Neural-network predictions for known or invented materials:

| compound | space group | system | method | remark | E_f(q = +1, E_F = E_VBM) [eV] |
|---|---|---|---|---|---|
| CuP10 | P-1 | N on P's site, in the growth that favours it most | ML-r²SCAN+rVV10 with HSE06 band edges | further charges may be stable | 1.55 |
| ordered ZrSe0.5S1.5 | C2/m | nitrogen-on-sulfur substitution, in the growth that favours it most | ML-r²SCAN+rVV10 with HSE06 band edges | further charges may be stable | 1.98 |
| ordered Al2CSe0.5S0.5 | I-4 | bromine-on-selenium substitution, in the growth that favours it most | ML-r²SCAN with HSE06 band edges | further charges may be stable | -0.89 |
| SrRuSbO6 | P312 | nitrogen-on-oxygen substitution, in the growth that favours it most | ML-r²SCAN with HSE06 band edges | further charges may be stable | 2.88 |